Estimates, from a fitted model

For each compound: ML-estimated band gap [electron volts]; ML-estimated formation enthalpy [eV/atom]; ML-estimated Debye temperature [kelvins]
ZnC₀.₉₅Ti₀.₀₅N₂ 3.8 -0.17 365
C8H6I2Cl2PdN4 2.3 0.02 191
KYTe₃O₈ 3.7 -1.87 256
Ca₆Al₅Ga₄Sb₁₃ 0.57 -0.60 240
Na₄N₄Au₁₉ 0.9 0.12 143
Ba6Ni2Te3O13 2.9 -2.22 285
Cu₃PSe₁.₆S₂.₄ 1.9 -0.30 302
In1.9Fe0.1O3 3.1 -1.87 420
KGdS₂O₈ 6.7 -2.36 365
Sm0.94Gd0.06Al3Pb2O8 4.2 -2.82 343
As0.85SF0.15 2.4 -0.32 192
Li₃SbB₀.₀₅₈₄La₀.₀₀₀₆O₄.₀₈₉ 4.6 -2.13 546
SrGaInSe₄ 2.6 -1.19 208
V₀.₁₂Ti₀.₈₈O₂ 2.6 -3.18 680
Mg₂Bi₂O₅ 3.1 -2.00 332
Mg₃Nb₂O₈ 4.7 -3.03 575
ZnIn2PbS5 2.2 -0.72 231
K₃Nb₉(TeO₈)₄ 3.4 -2.38 357
NaV1.3Ti0.7O5 2.4 -2.62 470
K₉.₉₅Rb₀.₀₅Zn₄Ge₄S₁₇ 3.3 -1.14 238
Ag₂MgSiTe₄ 1.8 -0.35 171
AlSiTe₃ 1.5 -0.37 190
Sm₀.₅Tb₀.₅VO₄ (I4₁/amd, tetragonal) 3.5 -3.16 405
TlCl1.14I0.86 2.2 -0.75 106
Rb₂TiAg₂Se₄ 1.9 -0.99 168
Pb₄Bi₃O₈Cl 2.6 -1.23 187
ordered Rb₀.₅Na₀.₅TbSe₂ (Cmcm, orthorhombic) 2.8 -1.93 224
Ru₀.₉₅Mn₀.₀₅O₂ (Pa3̄, cubic) 0.59 -1.14 593
CsSc₇Se₁₁ 1.3 -1.90 259
MnI₁.₇Te₀.₃ 2.9 -0.72 134
Ca0.4Sr1.6Sb2Se3O2 1.6 -1.63 209
Sr₂Ni₀.₅₉Zn₀.₄₁TeO₆ 3.8 -2.27 393